To the reader: each result here is what a machine-learned model estimates the named functional would give, not a calculation or measurement. Some random noise has been added.

[surrogate HSE] The binding energy (positive if they attract) (between neutral defects) for the complex formed by substitutional silver on the boron site and lithium in an interstitial position in hexagonal BN is about 6.3 eV.
According to surrogate HSE, the binding energy of the complex for neutral pair from neutral constituents (> 0 is attractive) for an antimony–scandium defect pair (Sb_O–Sc_i) in rutile tin(IV) oxide (P42/mnm) equals 0.1 eV.
Within the surrogate HSE approximation, the pairing energy (positive if bound) for neutral pair from neutral constituents for a substitutional Bi impurity at the O site next to a F interstitial in rutile SnO$_2$ (P4$_2$/mnm) takes the value about 3.2 eV.
The predicted binding energy (positive if they attract) (between neutral defects) for a Ta dopant on a B site adjacent to interstitial vanadium in c-BN, using surrogate HSE, is 1.4 eV.
Within the surrogate HSE approximation, the E<sub>b</sub> (> 0 is attractive) for neutral pair from neutral constituents for a pair made of an O monovacancy and F at an interstitial site in anatase (TiO<sub>2</sub>) takes the value 5.5 eV.
